1. KNd(CO3)2 (No. 7): ML-DFT (r2SCAN) optical permittivity ε_opt 2.7
2. HfNi9Zn2 intermetallic (No. 123): ML-DFT (r2SCAN) intrinsic resistivity at 300 K 18 μΩ·cm
3. CuZn2GaSe4 (copper zinc gallium selenide) (No. 121), Si incorporated on the Ga sublattice: ML-r2SCAN with HSE06 band edges (remark: further charges may be stable) donor level (0/+) above Ev 1.8 eV
4. MgAl3SnP5 (P4/n), temperature: 300: ML-DFT (r2SCAN) Tr(κL)/3 of the isotopically pure material at room temperature (BTE, r2SCAN functional) 20 W/mK
5. Tl4AgF12 (thallium silver fluoride) (No. 139): ML-hybrid DFT (HSE06) predicted band-gap energy 0.9 eV
6. Ru(0001)/ilmenite-type ZnTiO3(0001) stack: ML-r2SCAN+rVV10 with HSE06 band edges n-type Schottky barrier 1.8 eV
7. NaErS2 (sodium erbium sulfide) (No. 166), As incorporated on the S sublattice: ML-r2SCAN with HSE06 band edges (remark: further charges may be stable; 4f levels left out) donor level (0/+) above Ev 0.8 eV
8. Cr2H5NS (No. 14): ML-r2SCAN+rVV10 me* 2.5 m_0
9. amorphous Si52B48 oxynitride with 70% N: ML-r2SCAN+rVV10 (remark: a learned potential made the glass) formation energy -1.5 eV per atom
10. NaLiSc2TiSiO8 (No. 1): ML-hybrid DFT (HSE06) optical permittivity ε_opt 3.4
11. MnFeGa2 intermetallic (No. 123): ML-DFT (r2SCAN) bulk modulus B0 121 GPa
12. amorphous Sr46Si42Al12 oxide: an ML model of a learned potential density 3.5 g/cm3
13. PtCoO2(0001) on top of MgO2H2(0001): ML-r2SCAN+rVV10 with HSE06 band edges (remark: this method failed a lab check) n-type Schottky barrier 2.0 eV
14. Hf4SnC3 (P63/mmc): ML-DFT (r2SCAN) shear modulus 135 GPa
15. ScAlP (scandium aluminum phosphide) (No. 62): ML-DFT (r2SCAN) (remark: without LO-TO splitting) top zone-centre optical mode 401 1/cm
16. glassy Se-Te-Ti (10 at.% Te and 7 at.% Ti, balance Se): ML-r2SCAN+rVV10 (remark: a learned potential made the glass) Young's modulus of elasticity 14 GPa